Learned estimates of DFT results for known or invented materials (not calculations)

When the interface between scandium trialuminide (111) and dimolybdenum carbide (111) is calculated with ML-r2SCAN+rVV10 (remark: this method failed a lab check), the work of interfacial separation per unit area is 3.15 J m-2.
When In(101) on Ta2Si(112) (CuAl2 structure) is calculated with ML-r2SCAN+rVV10 (remark: this method failed a lab check), the work of interfacial separation per unit area is 2.37 J m-2.
When Cd(0001) on Si-ended V3Si(111) (A15 structure) is calculated with ML-r2SCAN+rVV10 (remark: this method failed a lab check), the work of interfacial separation per unit area is 2.06 J m-2.
We ran ML-r2SCAN+rVV10 on Ru(0001) on NiGe(210) (MnP structure) (remark: this method failed a lab check) and found that its work of interfacial separation per unit area is 3.40 J m-2.
We ran ML-r2SCAN+rVV10 on the interface between silver(111) and barium oxide (001) (remark: this method failed a lab check) and found that its work of interfacial separation per unit area is 0.65 J m-2.
When the interface between zinc(0001) and rhodium silicide (001) is calculated with ML-r2SCAN+rVV10 (remark: this method failed a lab check), the work of interfacial separation per unit area is 1.77 J m-2.
When Ir(001) on Ta2C(0001) (anti-CdI2 structure) is calculated with ML-r2SCAN+rVV10 (remark: this method failed a lab check), the work of interfacial separation per unit area is 6.59 J m-2.
When Sn(100) on LiYF4(112) (scheelite structure) is calculated with ML-r2SCAN+rVV10 (remark: this method failed a lab check), the work of interfacial separation per unit area is 0.29 J m-2.
When the interface between lead(001) and bismuth oxide (010) is calculated with ML-r2SCAN+rVV10 (remark: this method failed a lab check), the work of interfacial separation per unit area is 0.34 J m-2.
When Ir(001) on Ti2N(111) (anti-rutile structure) is calculated with ML-r2SCAN+rVV10 (remark: this method failed a lab check), the work of interfacial separation per unit area is 4.99 J m-2.
We ran ML-r2SCAN+rVV10 on CuZn(110) on MgF2(100) (rutile structure) (remark: this method failed a lab check) and found that its work of interfacial separation per unit area is 0.27 J m-2.
We ran ML-r2SCAN+rVV10 on the interface between antimony(0001) and ZrO2-terminated barium zirconate (001) (remark: this method failed a lab check) and found that its work of interfacial separation per unit area is 0.39 J m-2.
We ran ML-r2SCAN+rVV10 on Ag(111) on Ti-ended TiB2(0001) (aluminium diboride structure) (remark: this method failed a lab check) and found that its work of interfacial separation per unit area is 3.38 J m-2.
We ran ML-r2SCAN+rVV10 on Pt(111) on Mg-ended KMgF3(001) (cubic perovskite structure) (remark: this method failed a lab check) and found that its work of interfacial separation per unit area is 0.57 J m-2.
When In(101) on B-ended VB2(0001) (aluminium diboride structure) is calculated with ML-r2SCAN+rVV10 (remark: this method failed a lab check), the work of interfacial separation per unit area is 1.88 J m-2.
We ran ML-r2SCAN+rVV10 on the interface between lithium(110) and lanthanum scandate (100) (remark: this method failed a lab check) and found that its work of interfacial separation per unit area is 1.22 J m-2.
We ran ML-r2SCAN+rVV10 on Ti(0001) on ZrSi(210) (FeB structure) (remark: this method failed a lab check) and found that its work of interfacial separation per unit area is 3.69 J m-2.
When the interface between lead(111) and lanthanum oxyorthosilicate (−101) is calculated with ML-r2SCAN+rVV10 (remark: this method failed a lab check), the work of interfacial separation per unit area is 0.49 J m-2.
We ran ML-r2SCAN+rVV10 on the interface between potassium(110) and tantalum pentoxide (100) (remark: this method failed a lab check) and found that its work of interfacial separation per unit area is 0.80 J m-2.
When the interface between lithium(110) and lanthanum oxyorthosilicate (−101) is calculated with ML-r2SCAN+rVV10 (remark: this method failed a lab check), the work of interfacial separation per unit area is 0.97 J m-2.
When the interface between scandium trialuminide (111) and quartz-structured germanium dioxide (0001) is calculated with ML-r2SCAN+rVV10 (remark: this method failed a lab check), the work of interfacial separation per unit area is 0.81 J m-2.
We ran ML-r2SCAN+rVV10 on the interface between cobalt aluminide (110) and lithium carbonate (001) (remark: this method failed a lab check) and found that its work of interfacial separation per unit area is 0.33 J m-2.
When the interface between cobalt(0001) and polar orthorhombic hafnia-structured hafnium oxide (100) is calculated with ML-r2SCAN+rVV10 (remark: this method failed a lab check), the work of interfacial separation per unit area is 1.45 J m-2.
We ran ML-r2SCAN+rVV10 on the interface between rhodium(111) and lanthanum oxyorthosilicate (100) (remark: this method failed a lab check) and found that its work of interfacial separation per unit area is 1.21 J m-2.